2L-BiAs2; ML-r2SCAN+rVV10 (remark: this method failed a lab check); work of separation 0.351 J/m²
intermetallic GaSc2 in P6/mmm, No. 191; ML-r2SCAN+rVV10; formation energy -0.50 eV/atom
Fm-3m SrO(100) on Amm2 BaTiO3(100), fit 2; ML-r2SCAN+rVV10 (remark: this method failed a lab check); work of separation 1.52 J/m²
W(110)/Mo-ended SrMoO3(001) (cubic perovskite structure); ML-r2SCAN+rVV10 (remark: this method failed a lab check); work of separation 3.29 J/m²
intermetallic SnAuIn4 in Cmcm, No. 63; ML-r²SCAN; plasma frequency 5.98 eV
Ca4Zr3V9As12N4 in I-42d, No. 122; ML-r²SCAN; bulk modulus 100 GPa
NaUPS3O3 in P21/c, No. 14; ML-r²SCAN; formation energy -2.00 eV/atom
BiRu on amorphous SiO2; ML-r²SCAN (remark: a learned potential made the glass); unrelaxed work of separation 0.04 J/m²
Ca12AgNi6 in Im-3, (110) surface; ML-r²SCAN; surface energy 0.66 J/m2
lithium lanthanum selenide Li3LaSe3 in R-3, No. 148, Se on the La site; ML-r2SCAN with HSE06 band edges (remark: further charges may be stable); transition level above valence band (0/-1) 1.41 eV
As23Si5S36Se36 glass; ML-r2SCAN+D3 (remark: a learned potential made the glass); formation energy -0.08 eV/atom
Ag2GeO3 in P21/c, No. 14; ML-r²SCAN; electron effective mass 0.37 m_e
CaAs2Se4 in P1, No. 1, Ca on the Se site; ML-r2SCAN+rVV10 with HSE06 band edges (remark: further charges may be stable); transition level above valence band (+1/0) 0.88 eV
NiSi3Se6 in P63cm; ML-r2SCAN+rVV10, without spin-orbit coupling, over all directions; electron effective mass 0.77 m_e
ordered Hf0.5Ti0.5Ge in Pmc21, No. 26; ML-r²SCAN; bulk modulus 137 GPa
La8Ga9NiIr3 in P1; ML-r²SCAN; bulk modulus 72 GPa